# Approximate values from a learned model for real and hypothetical materials (not simulated directly)

cubic Ir(110)/cubic KCl(100) Schottky contact / ML-r2SCAN+rVV10 with HSE06 band edges (remark: this method failed a lab check) / n-type barrier height: 2.38 eV